Surrogate-model predictions

Within ML-estimated HSE06, Be_{i}-Al_{Hf} in polar orthorhombic HfO2 (space group Pca21) is found to have a binding energy of the complex (Al_{Hf}^{-1} + Be_{i}^{0} ⇌ (Al_{Hf}–Be_{i})^{-1}, > 0 is attractive) of 0.53 eV.

Within ML-predicted HSE06, Ti_{Si}-Ti_{Si} in 4H-SiC (space group P63mc) is found to have a binding energy of the complex (n-type limit, EF = Ec, > 0 is attractive) of 0.15 eV.